crystal, space group, system, functional, remark, result
silver cobalt fluoride (AgCoF₆), "P1̄, triclinic", -, ML-r2SCAN+U+rVV10, -, hole mass 4 m_0
LaGaₓSc₁₋ₓO₃ (x = 0.75)/SrSnO₃ heterojunction on K₀.₅Ag₀.₅Nb₀.₇₅Sb₀.₂₅O₃(001), -, -, an ML model of a dielectric-dependent hybrid + spin-orbit coupling, this method failed a lab check, barrier height for electrons going from LaGa₀.₇₅Sc₀.₂₅O₃ to SrSnO₃ -2.6 eV
PNbBr₂, "Cmc2₁, orthorhombic", Nb_Br defect, ML-HSE06 hybrid DFT, further charges may be stable, (−/0) charge transition level above the VBM 0.9 eV
Ac(110)/Gd₂Sn₂O₇(110) interface, -, -, ML-r2SCAN+rVV10, this method failed a lab check, interfacial work of separation 3.0 J/m^2
Sr₂BaSbN, "P1̄, triclinic", -, ML-r2SCAN+rVV10, -, formation energy per atom -1.1 eV atom⁻¹
NaCl(110) contacted by Mo₂N(001), -, -, ML-r2SCAN+rVV10 with HSE06 band edges, this method failed a lab check, n-type Schottky barrier 1.5 eV
HgCdS2, Pmn21, S on Hg's site, ML-r2SCAN+rVV10 with HSE06 band edges, further charges may be stable, (0/+) charge transition level above the VBM 0.6 eV
CoNiP₂S₆, "C2, monoclinic", C_Co defect, ML-HSE06 hybrid DFT, further charges may be stable, (−/0) charge transition level above the VBM 1.7 eV
a-Zr₇₃Ca₂₇ (at.%), -, -, ML-r2SCAN meta-GGA, a learned potential made the glass, ΔEf 0.2 eV atom⁻¹
glassy Ge₃₂Sb₃Te₆₅ (at.%), -, -, ML-r2SCAN+D3, a learned potential made the glass, formation energy E_f 0.1 eV atom⁻¹
Cu2CdSiS4, Pmn21, Cd on Si's site, ML-r2SCAN with HSE06 band edges, further charges may be stable, (−/0) charge transition level above the VBM 0.3 eV
(0001) GeSbTe surface, "P3̄m1, trigonal", -, an ML model of the study of adsorption in HSE06 (starting from r2SCAN's structures), -, ΔE_H* (HSE06) 1.0 eV